Rh2GaYb (space group I4/mmm)'s room-temperature ML-estimated electrical resistivity is 19 μΩ cm.